Formula; Symmetry; Method; Remark; Result
β-Al0.25In0.25Ga1.5O3/β-AlGaO3 on β-Al0.75In0.5Ga0.75O3(−201); -; an ML model of a dielectric-dependent hybrid + spin-orbit coupling; this method failed a lab check; conduction-band edge of β-AlGaO3 above that of β-Al0.25In0.25Ga1.5O3 0.6 eV
AlInBeS4; I-4, no. 82; ML-r2SCAN; -; directionally averaged lattice thermal conductivity κl at room temperature for a monoisotopic composition (Peierls–Boltzmann equation, r2SCAN) 12 W/mK